Estimates for ideal, clean interfaces

Within ML-r2SCAN+rVV10, a La (001) coating on delafossite-structured PdCoO2 (01−11) (remark: this method has passed no lab check, and failed one on pairs that react) is found to have a work of separation W_sep of 3.9 J/m². Within ML-r2SCAN+rVV10, Nb5Te4 (100) (I4/m)/Be (10-10) (P6_3/mmc) is found to have a work of separation W_sep of 0.71 J/m². Within ML-r2SCAN+rVV10, an Ag (001) coating on tungsten carbide-structured MoC (10−11) (remark: this method has passed no lab check, and failed one on pairs that react) is found to have a work of separation W_sep of 2.35 J/m². Within ML-r2SCAN+rVV10, Pnma BaCl2(001) on I4/m Ga2Te5(100) is found to have a work of separation W_sep of 0.24 J/m². Within ML-r2SCAN+rVV10, P63/mmc Co(10-10) on I-42d CuAlSe2(110) (remark: this method failed a lab check: work of separation) is found to have a work of separation W_sep of 1.67 J/m². Within ML-r2SCAN+rVV10, Ag (100) (Fm-3m)/In2O3 (110) (Ia-3) (remark: this method failed a lab check: work of separation) is found to have a work of separation W_sep of 1.33 J/m². Within ML-r2SCAN+rVV10, Fm-3m Cs2TeCl6(110) on Fm-3m CaF2(110) is found to have a work of separation W_sep of 0.2 J/m². Within ML-r2SCAN+rVV10, Ag(001) on LaInO3(001) (orthorhombic perovskite structure) (remark: this method failed a lab check: a work of adhesion's change between two substrates) is found to have a work of separation W_sep of 1 J/m². Within ML-r2SCAN+rVV10, P-62m TaN(10-10) on R-3m Sr3V2O8(01-12) (remark: this method failed a lab check: work of separation) is found to have a work of separation W_sep of 1.81 J/m². Within ML-r2SCAN+rVV10, Sc3InN (110) (Pm-3m)/LaAlO3 (10-14) (R-3c) (remark: this method failed a lab check: work of separation) is found to have a work of separation W_sep of 1.64 J/m². Within ML-r2SCAN+rVV10, Cu2MgSiS4 (010) (Pmn2_1)/Ag2ZnSnS4 (110) (I-42m) is found to have a work of separation W_sep of 0.51 J/m². a Ce (111) coating on rutile-structured RuO2 (101) was studied in ML-r2SCAN+rVV10 (remark: this method has passed no lab check, and failed one on pairs that react), where its work of separation W_sep equals 5.29 J/m². Within ML-r2SCAN+rVV10, I4/mcm Ta2B(101) on Fm-3m Rh(110) is found to have a work of separation W_sep of 5.81 J/m². Zr5Al3C (10-10) (P6_3/mcm)/KErS2 (10-14) (R-3m) was studied in ML-r2SCAN+rVV10 (remark: this method failed a lab check: work of separation), where its work of separation W_sep equals 1.06 J/m². Within ML-r2SCAN+rVV10, YRh2 (110) (Fd-3m)/AlN (11-20) (P6_3mc) (remark: this method failed a lab check: work of separation) is found to have a work of separation W_sep of 2.33 J/m². Au (111) (Fm-3m)/In (101) (I4/mmm) was studied in ML-r2SCAN+rVV10, where its work of separation W_sep equals 1.73 J/m². Within ML-r2SCAN+rVV10, InSe (0001) (P6_3/mmc)/BaS3 (100) (P-42_1m) is found to have a work of separation W_sep of 0.32 J/m². Within ML-r2SCAN+rVV10, CoSi (100) (P2_13)/Ga3PO7 (11-20) (R3m) (remark: this method failed a lab check: work of separation) is found to have a work of separation W_sep of 2.33 J/m². a Pt (111) coating on W5Si3-structured W5Si3 (101) was studied in ML-r2SCAN+rVV10 (remark: this method has passed no lab check, and failed one on pairs that react), where its work of separation W_sep equals 4.77 J/m². P63/mmc Nd(0001) on P213 PdGa(100) was studied in ML-r2SCAN+rVV10, where its work of separation W_sep equals 2.67 J/m². Within ML-r2SCAN+rVV10, Mo3Te4 (11-20) (R-3)/Nb3Al2C (110) (P4_132) is found to have a work of separation W_sep of 1.81 J/m². Ta3S2 (010) (Aem2)/Pt (111) (Fm-3m) was studied in ML-r2SCAN+rVV10, where its work of separation W_sep equals 1.4 J/m². Within ML-r2SCAN+rVV10, Mg(0001) on Si3N4(10−10) (β-silicon nitride structure) (remark: this method failed its lab check) is found to have a work of separation W_sep of 1.14 J/m². Within ML-r2SCAN+rVV10, Al (100) (Fm-3m)/Ni3S2 (01-12) (R32) is found to have a work of separation W_sep of 2.94 J/m². Ru5Si3 (100) (Pbam)/Ti (0001) (P6_3/mmc) was studied in ML-r2SCAN+rVV10, where its work of separation W_sep equals 5.61 J/m². MoS2 (0001) (P6_3/mmc)/SrTiN2 (001) (P4/nmm) was studied in ML-r2SCAN+rVV10, where its work of separation W_sep equals 0.65 J/m². ZrIr3 (111) (Pm-3m)/Y2C (0001) (R-3m) was studied in ML-r2SCAN+rVV10, where its work of separation W_sep equals 3.62 J/m². YPt3 (100) (Pm-3m)/RbF (100) (Fm-3m) was studied in ML-r2SCAN+rVV10 (remark: this method failed a lab check: work of separation), where its work of separation W_sep equals 1 J/m². R-3m Y2C(0001) on Fm-3m KBr(100) was studied in ML-r2SCAN+rVV10 (remark: this method failed a lab check: work of separation), where its work of separation W_sep equals 0.4 J/m². P63/mmc Er(10-10) on Pbcm TlF(100) was studied in ML-r2SCAN+rVV10 (remark: this method failed a lab check: work of separation), where its work of separation W_sep equals 1.27 J/m². Within ML-r2SCAN+rVV10, LuRh2 (111) (Fd-3m)/K (110) (Im-3m) is found to have a work of separation W_sep of 1.31 J/m². Within ML-r2SCAN+rVV10, NbN (10-11) (P-6m2)/CaPdF6 (11-20) (R-3) (remark: this method failed a lab check: work of separation) is found to have a work of separation W_sep of 4.64 J/m².